Machine-learning estimates, not calculations

Calculations on orthorhombic OsP2(101) covered by pyrite-type PdAs2(100) with ML-estimated r2SCAN+rVV10 (remark: this method failed a lab check: work of separation) yield a W_sep of 2.76 J m⁻². With ML-estimated r2SCAN+rVV10, we obtain for CrB-type TaB(001) covered by tetragonal Ta2B(211) a W_sep of 5.41 J m⁻². Calculations on orthorhombic Cr3C2(100) covered by orthorhombic Cu3Sn(021) with ML-estimated r2SCAN+rVV10 yield a W_sep of 3.15 J m⁻². With ML-estimated r2SCAN+rVV10, we obtain for cubic AlP(110) covered by cubic Ba3SnO(110) (remark: this method failed a lab check: work of separation) a W_sep of 0.92 J m⁻². With ML-estimated r2SCAN+rVV10, we obtain for tetragonal CoPt(101) covered by tetragonal CuAl2(211) a W_sep of 3.74 J m⁻². Calculations on SnSe(100) (Pnma) covered by CsCl-type TiTc(100) with ML-estimated r2SCAN+rVV10 (remark: this method failed a lab check: work of separation) yield a W_sep of 2.53 J m⁻². Calculations on cubic AlP(110) covered by cubic Nb3Sn(110) with ML-estimated r2SCAN+rVV10 (remark: this method failed a lab check: work of separation) yield a W_sep of 3.41 J m⁻². Calculations on L12-ordered CuAu3(100) covered by L12 NbRh3(100) with ML-estimated r2SCAN+rVV10 yield a W_sep of 4.84 J m⁻². With ML-estimated r2SCAN+rVV10, we obtain for body-centered cubic Nb(111) covered by monoclinic Ni3Sn4(20-1) a W_sep of 3.48 J m⁻². With ML-estimated r2SCAN+rVV10, we obtain for orthorhombic Nb2B3(111) covered by body-centered cubic Mo(100) a W_sep of 4.63 J m⁻². With ML-estimated r2SCAN+rVV10, we obtain for trigonal MgO2H2(0001) covered by hexagonal MoP(0001) (remark: this method failed a lab check: work of separation) a W_sep of 0.73 J m⁻². Calculations on trigonal BaMg2Bi2(0001) covered by hexagonal YB2(10-10) with ML-estimated r2SCAN+rVV10 (remark: this method failed a lab check: work of separation) yield a W_sep of 2.08 J m⁻².